Approximate values: calculated results with some random noise added.

Note on the interface of In0.5Ga0.5P on GaAs(001): E_v(In0.5Ga0.5P) - E_v(GaAs) with approximate r2SCAN is -0.31 eV.
Entry for the interface between the GaAs film and the Ge(110) substrate: approximate HSE06 E_v(GaAs) - E_v(Ge) = -0.60 eV.
Property: E_v(Ge) - E_v(Si); system: the interface of germanium grown on (001) silicon; approximate r2SCAN value: 0.74 eV.
Next is the interface between the Si0.5Ge0.5 film and the Si(110) substrate (remark: the alloy is an ordered stand-in), where approximate r2SCAN puts the E_v(Si0.5Ge0.5) - E_v(Si) at 0.40 eV.
Estimated E_v(Si0.5Ge0.5) - E_v(Si) for the interface between the Si0.5Ge0.5 film and the Si(111) substrate (remark: the alloy is an ordered stand-in) (approximate HSE06): 0.6 eV.
